Estimated by a model fitted to DFT

Q: What does ML-r2SCAN+rVV10 give for a film of Rh(001) on monoclinic tungsten trioxide-type WO3(010) (remark: this method failed a lab check: a work of adhesion's change between two substrates)?
A: The work of separation is 0.94 J/m².

Task: estimate the ML-r2SCAN+rVV10 result for orthorhombic PdSi(111) grown on hexagonal Ru(10-10).
Answer: work of separation 4.58 J/m²

Task: estimate the ML-r2SCAN+rVV10 result for monoclinic TiO(20-1) grown on rock-salt LiI(100) (remark: this method failed a lab check: work of separation).
Answer: work of separation 0.57 J/m²

Q: What does ML-r2SCAN+rVV10 give for orthorhombic Sr3As4(010) grown on orthorhombic MoO3(100)?
A: The work of separation is 1.06 J/m².